Estimated by a model fitted to DFT

## R-3m TlErS2(0001) on Cmce P(010)
ML-estimated r²SCAN+rVV10 results
work of separation: 0.2 J/m²

## Pnma TiSi(110) on Pm-3m MgPd(110)
ML-estimated r²SCAN+rVV10 results
work of separation: 2.4 J/m²